Formula & Functional & Valence band offset ΔE_v (positive if lower in the substrate) [eV] \\
\hline
P4/nmm CaHCl(001) on Fdd2 PdF4(010) & ML-r²SCAN+rVV10 with HSE06 band edges & 1.58 \\
InF3(01-12) on top of InS(101) & ML-r²SCAN+rVV10 with HSE06 band edges & -4.83 \\
MgAl2O4(110) on top of BaCu2Se2(100) & ML-r²SCAN+rVV10 with HSE06 band edges & -3.40 \\
C2/c SrAl4O7(001) on Fm-3m SrTe(100) & ML-r²SCAN+rVV10 with HSE06 band edges & -2.57 \\
MgWO4(110) on top of LaP(100) & ML-r²SCAN+rVV10 with HSE06 band edges & -4.25 \\
SrF2(110) on top of perovskite CaSnO3(010) & ML-r²SCAN+rVV10 with HSE06 band edges & -2.64 \\
P42/mnm SnO2(110) on P63/mmc Li3As(10-11) & ML-r²SCAN+rVV10 with HSE06 band edges & -3.20 \\
Au2O3(010) on top of CuAlTe2(110) & ML-r²SCAN+rVV10 with HSE06 band edges & -0.94 \\
Bi2O2Se(101) on top of CaO(100) & ML-r²SCAN+rVV10 with HSE06 band edges & 1.18 \\
Fm-3m MgS(100) on P2/c InTaO4(010), fit 2 & ML-r²SCAN+rVV10 with HSE06 band edges & 1.90 \\
K2Pt(110) on top of Ba2CaWO6(112), lattice match 3 & ML-r²SCAN+rVV10 with HSE06 band edges & 2.32 \\
BiOI(001) on top of MgTi2O5(110) & ML-r²SCAN+rVV10 with HSE06 band edges & 0.67 \\
NaF(100) on top of ZnTe(110) & ML-r²SCAN+rVV10 with HSE06 band edges & -4.36 \\
LaGaO3(110) on top of CuInSe2(101), lattice match 2 & ML-r²SCAN+rVV10 with HSE06 band edges & -2.71 \\
MgNb2O6(010) on top of MgGeP2(110) & ML-r²SCAN+rVV10 with HSE06 band edges & -3.39 \\
SrSb2O6(10-12) on top of YPtSb(110) & ML-r²SCAN+rVV10 with HSE06 band edges & -4.38 \\
BaSnF6(10-10) on top of BP(110) & ML-r²SCAN+rVV10 with HSE06 band edges & -5.74 \\
F-43m CdTe(110) on Pm-3m CsHgF3(110) & ML-r²SCAN+rVV10 with HSE06 band edges & 1.69 \\
CaSe(100) on top of As2Te3(100) & ML-r²SCAN+rVV10 with HSE06 band edges & -0.25 \\
I-42d CdSnP2(100) on F-43m SiGe(110) & ML-r²SCAN+rVV10 with HSE06 band edges & -0.50 \\
I222 Ag2BaSnSe4(001) on F-43m AlAs(100), fit 2 & ML-r²SCAN+rVV10 with HSE06 band edges & 1.02 \\
P63/mmc InGaO3(0001) on R-3m Ba3Nb2O8(0001) & ML-r²SCAN+rVV10 with HSE06 band edges & -2.52 \\
RbLaO2(0001) on top of KLuS2(10-14) & ML-r²SCAN+rVV10 with HSE06 band edges & 2.39 \\
I41/a BaWO4(001) on Fm-3m K2SiF6(111) & ML-r²SCAN+rVV10 with HSE06 band edges & 2.28 \\